Formula	Functional	Remark	Result
a-SiO2/a-HfO2 (oxide layer: 50% Ga + 50% La)	ML-r2SCAN meta-GGA	a learned potential made the glass; this method failed a lab check; the HfO2 is largely crystalline	threshold shift -0.357 V
YAlO3(100)/ZnTe(110) interface	ML-r2SCAN+rVV10	this method failed a lab check	work of separation 0.60 J/m²